Machine-learning estimates, not calculations

surrogate r2SCAN+rVV10 predicts that Ga(010) in contact with HfN(110) (remark: this method has passed no lab check, and failed one on pairs that react) has a reversible work per unit area to separate the interface into two free surfaces of 2.59 J m⁻².

surrogate r2SCAN+rVV10 gives Ti2AlN(0001) grown on TaSi2(0001) a work per unit area to separate the interface into two free surfaces of 4.85 J m⁻².

surrogate r2SCAN+rVV10 predicts that Au(111) in contact with WSi2(101) (remark: this method has passed no lab check, and failed one on pairs that react) has a reversible work per unit area to separate the interface into two free surfaces of 2.42 J m⁻².

surrogate r2SCAN+rVV10 predicts that Fm-3m Pt(100) on Pm-3m YbIn(110) has a work per unit area to separate the interface into two free surfaces of 4.35 J m⁻².

surrogate r2SCAN+rVV10 gives BaSe(100) grown on TlBiTe2(10-14) a work per unit area to separate the interface into two free surfaces of 0.68 J m⁻².

surrogate r2SCAN+rVV10 predicts that Ti2O3(0001) grown on Pd(111) has a work per unit area to separate the interface into two free surfaces of 3.3 J m⁻².

surrogate r2SCAN+rVV10 predicts that Pb(111) grown on PrH2(111) has a work per unit area to separate the interface into two free surfaces of 0.99 J m⁻².

surrogate r2SCAN+rVV10 gives Si(100) grown on SiO2(001) (I-42d) a work per unit area to separate the interface into two free surfaces of 2.07 J m⁻².